the Ni₃Ge/β-Ga₂O₃(001) interface was studied in ML-r2SCAN meta-GGA, where its interface energy equals 1.8 J/m².

the 1L α-In₂Se₃ (tetrahedral In down)/Pd(100) interface was studied in ML-r2SCAN+rVV10 with HSE06 band edges (remark: this method failed a lab check), where its electron barrier equals 0.4 eV.

Within ML-r2SCAN meta-GGA, AlCa₂Ge₃HN₆ (Fmmm) (temperature: 300) is found to have a mean lattice thermal conductivity with one isotope of each element at 300 K by the Boltzmann equation in r2SCAN of 4 W/(m K).

Within ML-HSE06 hybrid DFT, In₂TeSe₂ (I4₁md) is found to have an estimated band gap of 2.2 eV.

PdVAl₃Ti (C2/m) was studied in ML-r2SCAN meta-GGA, where its estimated band gap equals 0.0 eV.

Within ML-HSE06+SOC, an InGaN (25% In)/InAlN (37.5% In) heterostructure, strained to In₀.₁₂₅Al₀.₇₅Ga₀.₁₂₅N (0001) (remark: this method failed a lab check) is found to have a hole barrier from the first layer into the second of 0.2 eV.

Sn₂ZnLu (P4/nmm) was studied in ML-r2SCAN meta-GGA, where its plasma frequency equals 5.5 eV.

The (1 0 1) facet of In₂YO₃F₃ (Pnma) was studied in ML-r2SCAN+rVV10, where its surface energy equals 1.1 J/m2.

Within ML-r2SCAN+rVV10, a bilayer of MnTeSe₃ (remark: this method failed a lab check) is found to have a work of separation of 0.36 J/m².

Within ML-HSE06 hybrid DFT, Co2CrTi3(PO4)6 (R3) is found to have an estimated band gap of 1.4 eV.

a-Al₀.₇₆Si₀.₀₉Hf₀.₀₈Zr₀.₀₇O₀.₆₆₄N₀.₆₃₈ was studied in ML-r2SCAN meta-GGA (remark: a learned potential made the glass), where its static dielectric constant equals 12.

The (112̄1) facet of CrTmGe (P6̄) was studied in ML-r2SCAN meta-GGA, where its surface energy equals 1.5 J/m2.